Approximate values from a learned model for possibly hypothetical materials:

According to ML-HSE06, interstitial N in BN (P63mc) (remark: further charges may be stable) has an acceptor level (-/0) above Ev of 3.13 eV.